Machine-learning estimates, not calculations

Compound, Case, Functional, "Binding energy, neutral complex from neutral partners [eV]"
4H-SiC, carbon vacancy beside substitutional arsenic on the carbon sublattice, surrogate HSE06, 2.08